A fitted model's guesses for possibly hypothetical materials (not calculations):

Cu₃KO₂ in P3̄m1 | ML-r2SCAN meta-GGA | energy of cohesion 3.8 eV atom⁻¹
CoZnSi in P4/nmm | ML-r2SCAN meta-GGA | electronic density of states at the Fermi level N(E_F) 0.40 per eV per atom